Estimates, from a fitted model

For each compound: ML-estimated enthalpy of formation from the elements [eV/at.]; ML-estimated modulus of elasticity [GPa]; ML-estimated polycrystalline bulk modulus [GPa]
Nb$_2$Se$_6$Te: -0.66 62 47.6
Cl$_5$P (Pbcm, No. 57): -0.75 11.5 7.7
Ca$_4$Li$_2$O$_7$Sb$_4$: -2.17 70 57
ClF$_2$NaO$_2$: -1.02 23.4 18.0
tantalum niobium chloride Ta$_{0.98}$Nb$_{0.02}$Cl$_4$: -1.47 28.3 18.4
NI3 (P63): 0.34 13.3 8.4
Ni-Rh compound NiRh$_2$: 0.02 303 239
LaSI: -2.22 46.6 37.2
Li13.136Ni3.284Si4: -0.29 67 42.6
Y-Pd compound YPd: -0.86 85 92
Dy17Al4: -0.23 67 49.8
Tb3CoInS7: -1.68 80 67
F$_9$Sn$_2$Tl: -2.52 40.6 27.9
Li5B4Br3O16: -1.53 60 35.8
BiClSe (Pnma, No. 62): -0.66 31.8 30.0
Nd2Ge2O7: -2.90 148 133